orthorhombic Ra2RhNbO6 [#42] was studied in ML-r²SCAN (remark: without LO-TO splitting), where its ω_max(Γ) equals 747 1/cm.
Within ML-r²SCAN, TaGe2/Ga2AsSb(001) is found to have an interface energy of 1.14 J/m^2.
Within ML-r²SCAN, tetragonal Ba2Nb4O7 [#139] is found to have an estimated energy gap of 0.00 eV.
hexagonal YCu5(0001) deposited on orthorhombic Ag2BaSnSe4(001) was studied in ML-r2SCAN+rVV10 (remark: this method failed a lab check), where its work of separation (WoS) equals 1.63 J/m^2.
a Pd(001) coating on NaTaO3(010) was studied in ML-r2SCAN+rVV10 (remark: this method failed a lab check), where its interfacial cleavage energy equals 0.80 J/m^2.
orthorhombic La3VO7 [#62] was studied in ML-r²SCAN, where its Tr(κL)/3 of the isotopically pure material at 300 K (BTE, r2SCAN functional) equals 1.77 W/(m K).
Within ML-r2SCAN+rVV10, Ca3(PO4)2 [R-3m] is found to have a compression modulus of 120 GPa.
A plutonium vacancy in cubic Cs4NaPu3O12 [#229] was studied in ML-r2SCAN with HSE06 band edges (remark: further charges may be stable), where its (0/+) charge transition level above the VBM equals 1.00 eV.